Estimated by a model fitted to DFT

| formula | functional | remark | work of separation [J/m²] |
|---|---|---|---|
| P6₃/mmc AuSn(101̄1)/Fm3̄m zirconium nitride (100) junction | estimated r2SCAN+rVV10 | - | 1.66 |
| CuPd(110) on YAlO3(010) (orthorhombic perovskite structure) | estimated r2SCAN+rVV10 | this method failed a lab check: a work of adhesion's change between two substrates | 1.9 |
| I4₁/amd molybdenum monoboride (001)/I4/mcm pentatungsten trisilicide (100) junction | estimated r2SCAN+rVV10 | - | 3 |
| Pm3̄m SrMg(110)/C2/c Ta₆S(101̄) junction | estimated r2SCAN+rVV10 | - | 1.86 |
| Fm3̄m platinum(111)/R3̄m RbLaS₂(0001) junction | estimated r2SCAN+rVV10 | this method failed a lab check: work of separation | 0.43 |
| Fm3̄m niobium carbide (100)/Pm3̄m ruthenium aluminide (110) junction | estimated r2SCAN+rVV10 | - | 3.16 |
| P6̄m2 zirconium monotelluride (101̄0)/Fm3̄m lithium telluride (111) junction | estimated r2SCAN+rVV10 | this method failed a lab check: work of separation | 0.33 |
| P2₁3 iron monosilicide (110)/P4/nmm bismuth oxyiodide (001) junction | estimated r2SCAN+rVV10 | - | 0.32 |